Output of a DFT surrogate (not simulated directly).

[ML-r²SCAN+rVV10] CuAu(101) on Sr-ended SrHfO3(010) (orthorhombic perovskite structure) (remark: this method failed a lab check): interface separation energy = 0.89 J/m^2
[ML-r²SCAN+rVV10] Ir (111) in contact with SiC (10−10) (4H structure) (remark: this method failed a lab check): interface separation energy = 3.65 J/m^2
[ML-r²SCAN+rVV10] Pd (001) in contact with Ta2Si (112) (CuAl2 structure) (remark: this method failed a lab check): interface separation energy = 5.00 J/m^2
[ML-r²SCAN+rVV10] CuPd (110) in contact with KBr (110) (rock salt structure) (remark: this method failed a lab check): interface separation energy = 0.61 J/m^2
[ML-r²SCAN+rVV10] Co (0001) in contact with Nb2C (01−12) (anti-CdI2 structure) (remark: this method failed a lab check): interface separation energy = 3.69 J/m^2
[ML-r²SCAN+rVV10] NiAl (110) in contact with CaTiO3 (001) (orthorhombic perovskite structure) (remark: this method failed a lab check): interface separation energy = 1.16 J/m^2
[ML-r²SCAN+rVV10] Bi(0001) on SiO2(001) (α-cristobalite structure) (remark: this method failed a lab check): interface separation energy = 0.75 J/m^2
[ML-r²SCAN+rVV10] AgMg (110) in contact with IrSi (010) (MnP structure) (remark: this method failed a lab check): interface separation energy = 2.77 J/m^2
[ML-r²SCAN+rVV10] TiN (001) in contact with VC (110) (rock salt structure) (remark: this method failed a lab check): interface separation energy = 3.04 J/m^2
[ML-r²SCAN+rVV10] Ni (111) in contact with B-terminated TiB2 (0001) (aluminium diboride structure) (remark: this method failed a lab check): interface separation energy = 5.13 J/m^2
[ML-r²SCAN+rVV10] Os (0001) in contact with Ti-terminated Ti3AlC2 (0001) (312 MAX structure) (remark: this method failed a lab check): interface separation energy = 5.91 J/m^2
[ML-r²SCAN+rVV10] Hf (0001) in contact with WO2 (111) (tugarinovite structure) (remark: this method failed a lab check): interface separation energy = 3.45 J/m^2
[ML-r²SCAN+rVV10] Co (0001) in contact with CoSi (001) (FeSi structure) (remark: this method failed a lab check): interface separation energy = 3.87 J/m^2
[ML-r²SCAN+rVV10] TiN (001) in contact with LaOCl (001) (matlockite structure) (remark: this method failed a lab check): interface separation energy = 0.35 J/m^2
[ML-r²SCAN+rVV10] CuPd (110) in contact with K-terminated KMgF3 (001) (cubic perovskite structure) (remark: this method failed a lab check): interface separation energy = 0.39 J/m^2
[ML-r²SCAN+rVV10] Ir (111) in contact with IrO2 (101) (rutile structure) (remark: this method failed a lab check): interface separation energy = 2.76 J/m^2
[ML-r²SCAN+rVV10] Zn (0001) in contact with ReO3 (110) (rhenium trioxide structure) (remark: this method failed a lab check): interface separation energy = 0.59 J/m^2
[ML-r²SCAN+rVV10] AgMg(110) on MgO(001) (rock salt structure) (remark: this method failed a lab check): interface separation energy = 0.58 J/m^2
[ML-r²SCAN+rVV10] Na(110) on Y2SiO5(−111) (X2 oxyorthosilicate structure) (remark: this method failed a lab check): interface separation energy = 0.65 J/m^2
[ML-r²SCAN+rVV10] Cu (111) in contact with YSi (010) (CrB structure) (remark: this method failed a lab check): interface separation energy = 2.36 J/m^2
[ML-r²SCAN+rVV10] Co(0001) on Nb-ended NbB2(0001) (aluminium diboride structure) (remark: this method failed a lab check): interface separation energy = 5.20 J/m^2
[ML-r²SCAN+rVV10] Al (111) in contact with TiSi2 (001) (C49 structure) (remark: this method failed a lab check): interface separation energy = 2.29 J/m^2
[ML-r²SCAN+rVV10] TiN (001) in contact with Pd2Si (11−21) (Fe2P structure) (remark: this method failed a lab check): interface separation energy = 1.80 J/m^2
[ML-r²SCAN+rVV10] La (111) in contact with LaScO3 (100) (orthorhombic perovskite structure) (remark: this method failed a lab check): interface separation energy = 1.53 J/m^2